Estimated by a model fitted to DFT

ML-HSE06 gives Cl on O's site next to F on O's site in zircon, ZrSiO4 (remark: shallow levels aren't counted) a +2/0 thermodynamic level (from VBM) of 4.88 eV.
ML-HSE06 predicts that Fe on Hf's site next to a vacancy of Hf in Hf0.5Zr0.5O2 in hafnia's polar orthorhombic form, with Hf and Zr in alternate (001) planes (remark: shallow levels aren't counted) has a ε(+1/0) − E_V of 0.74 eV.